# Properties predicted by machine learning for real and hypothetical materials

- F-43m ZnTe(100) on P63/m Si3N4(11-20): ML-r2SCAN+rVV10 with HSE06 band edges valence offset (film less substrate) 1.76 eV
- CaZrO3(001)/CuInS2(101): ML-r2SCAN+rVV10 with HSE06 band edges valence offset (film less substrate) -2.51 eV
- RbLuS2(0001)/Li2AgSb(100): ML-r2SCAN+rVV10 with HSE06 band edges valence offset (film less substrate) -0.89 eV
- BAs(110)/SrTa2O6(001): ML-r2SCAN+rVV10 with HSE06 band edges valence offset (film less substrate) 4.12 eV
- BaTiSi3O9(0001)/TiS2(0001): ML-r2SCAN+rVV10 with HSE06 band edges valence offset (film less substrate) -2.45 eV
- Cmce P(010) on P42/mnm NiF2(100): ML-r2SCAN+rVV10 with HSE06 band edges valence offset (film less substrate) 4.19 eV
- AgInO2(01-12)/LiF(100): ML-r2SCAN+rVV10 with HSE06 band edges valence offset (film less substrate) 3.96 eV
- cubic CuI(110)/WS2(0001): ML-r2SCAN+rVV10 with HSE06 band edges valence offset (film less substrate) -0.06 eV